Estimated by a model fitted to DFT

| Formula | Method | Work of separation [J/m²] |
|---|---|---|
| Pm-3m PrCd(100) on Fm-3m Al(111) | ML-estimated r2SCAN+rVV10 | 2.07 |